{"compound": "Ba3NiAl", "space_group": "Pnma", "method": "ML-r²SCAN", "absorption of a small sphere in water (700 to 1350 nm) [μm²/μm³]": 7.24}
{"compound": "Ga16Co3Dy4", "space_group": "P4/mmm, no. 123", "method": "ML-r²SCAN", "absorption of a small sphere in water (700 to 1350 nm) [μm²/μm³]": 3.18}
{"compound": "PtNi2Tc3Zr6", "space_group": "Pmma, no. 51", "method": "ML-r²SCAN", "absorption of a small sphere in water (700 to 1350 nm) [μm²/μm³]": 4.37}
{"compound": "Ga2Ir2Hf", "space_group": "P4/nmm, no. 129", "method": "ML-r²SCAN", "absorption of a small sphere in water (700 to 1350 nm) [μm²/μm³]": 5.38}
{"compound": "Ta3NiB3", "space_group": "Cmcm", "method": "ML-r²SCAN", "absorption of a small sphere in water (700 to 1350 nm) [μm²/μm³]": 5.07}
{"compound": "Y15Zn2Cu15Au3", "space_group": "Pmma", "method": "ML-r²SCAN", "absorption of a small sphere in water (700 to 1350 nm) [μm²/μm³]": 5.89}
{"compound": "AlBMoPt3Au", "space_group": "R-3m, no. 166", "method": "ML-r²SCAN", "absorption of a small sphere in water (700 to 1350 nm) [μm²/μm³]": 4.45}
{"compound": "Zn6CoHf2", "space_group": "P42/mnm, no. 136", "method": "ML-r²SCAN", "absorption of a small sphere in water (700 to 1350 nm) [μm²/μm³]": 4.63}
{"compound": "Y5Sb2AsSe", "space_group": "P4/mmm, no. 123", "method": "ML-r2SCAN+rVV10", "absorption of a small sphere in water (700 to 1350 nm) [μm²/μm³]": 13.4}
{"compound": "SrCaNi4Ge2", "space_group": "P-6m2", "method": "ML-r²SCAN", "absorption of a small sphere in water (700 to 1350 nm) [μm²/μm³]": 6.46}
{"compound": "Ba2AuMg2", "space_group": "P4/mbm, no. 127", "method": "ML-r²SCAN", "absorption of a small sphere in water (700 to 1350 nm) [μm²/μm³]": 6.82}
{"compound": "Cu3Ni2Al2", "space_group": "C2/m, no. 12", "method": "ML-r²SCAN", "absorption of a small sphere in water (700 to 1350 nm) [μm²/μm³]": 5.05}